Machine-learning estimates, not calculations

## anti-ThCr2Si2-type Gd₂BiO₂(103)/rhombohedral LaCuO₂(01-12)
ML-estimated r2SCAN+rVV10 results
remark: this method failed a lab check: work of separation
work of separation (WoS): 1.02 J m-2

## Fd-3m MgCu2(111) on Pm-3m Sc3InN(110)
ML-estimated r2SCAN+rVV10 results
work of separation (WoS): 2.49 J m-2

## Al(001) on TiN(001) (rock salt structure)
ML-estimated r2SCAN+rVV10 results
remark: this method has passed no lab check, and failed one on pairs that react
interfacial cleavage energy: 1.35 J m-2

## I-42d MgGeP2(001) on R3m BaTiO3(11-20)
ML-estimated r2SCAN+rVV10 results
work of separation (WoS): 1.17 J m-2

## P63/mmc TaS2(0001) on P3121 GaPO4(10-10)
ML-estimated r2SCAN+rVV10 results
remark: this method failed a lab check: work of separation
work of separation (WoS): 0.14 J m-2

## Pu2C3-type Y₂C₃(110)/tetragonal ZrAl₃(001)
ML-estimated r2SCAN+rVV10 results
work of separation (WoS): 2.28 J m-2

## P63/mmc Na3Sb(0001) on Pnnm InS(010)
ML-estimated r2SCAN+rVV10 results
work of separation (WoS): 0.6 J m-2

## tetragonal YSi₂(001)/rock-salt NdTe(100)
ML-estimated r2SCAN+rVV10 results
work of separation (WoS): 1.22 J m-2